# Output of a DFT surrogate for materials that may not exist (not first-principles results)

ML-r²SCAN run on IrPdAlSn (space group I-4m2) finished: reflectance (λ = 633 nm) = 50.9 %
ML-r²SCAN run on Mg₂Ti₇NbGaN₁₂ (space group I-4m2) finished: reflectance (λ = 633 nm) = 19.6 %
ML-r²SCAN run on Ca₃Ru₄Ge₄ (space group I-43m) finished: reflectance (λ = 633 nm) = 44.9 %
ML-r²SCAN run on IrNi₂Au (space group R-3m) finished: reflectance (λ = 633 nm) = 70.4 %
ML-r²SCAN run on Ba₂AuSi₃ (space group P-62m) finished: reflectance (λ = 633 nm) = 38.0 %
ML-r²SCAN run on SrPd₈Pt₄ (space group I4/mmm) finished: reflectance (λ = 633 nm) = 65.4 %
ML-r²SCAN run on Mg₇IrPt₂ (space group P3m1) finished: reflectance (λ = 633 nm) = 67.0 %
ML-r²SCAN run on Mn₂FePt₉ (space group P6₃22) finished: reflectance (λ = 633 nm) = 63.9 %